| formula | space group | case | theory | remark | donor level (0/+1) above Ev [eV] |
|---|---|---|---|---|---|
| barium titanium oxide (BaTi2O5) | #62 | F atom occupying an O lattice site | ML-hybrid DFT (HSE06) | further charges may be stable | 3.88 |
| Zn2SnO4 | Cmmm | Sb on O's site | ML-hybrid DFT (HSE06) | further charges may be stable | 1.95 |
| Ti6Sc4Tm2S6O15 | #82 | vacancy on the O sublattice | ML-DD-RSH-CAM | further charges may be stable; 4f levels left out | 2.34 |
| SrTe3O8 | #84 | H in an interstitial position | ML-DD-RSH-CAM | further charges may be stable | 3.45 |
| gallium aluminum arsenide (Ga7AlAs8) | #216 | As-on-Ga antisite defect | ML-r2SCAN+rVV10 with HSE06 band edges | further charges may be stable | 0.84 |
| silver cadmium gallium selenide (AgCd2GaSe4) | #121 | Zn atom occupying a Ga lattice site | ML-r2SCAN+rVV10 with HSE06 band edges | further charges may be stable | 0.01 |
| GeS2 | #137 | F atom occupying a S lattice site | ML-DD-RSH-CAM | further charges may be stable | 1.28 |
| Fr2SnI6 | I222 | O on I's site | ML-r2SCAN+rVV10 with HSE06 band edges | further charges may be stable | 0.66 |
| potassium lithium tantalum oxide (KLi4TaO5) | #2 | Ta-on-Li antisite defect | ML-hybrid DFT (HSE06) | further charges may be stable | 4.56 |
| Cu2MgSiSeS3 | Cm | Rh on Mg's site | ML-r2SCAN with HSE06 band edges | further charges may be stable | 0.43 |
| protactinium platinum antimonide (Pa3Pt3Sb4) | #220 | H in an interstitial position | ML-r2SCAN with HSE06 band edges | further charges may be stable | 0.72 |
| weberite-type Ca2Sb2O7 | - | Y atom occupying a Ca lattice site | ML-DD-RSH-CAM | further charges may be stable | 5.34 |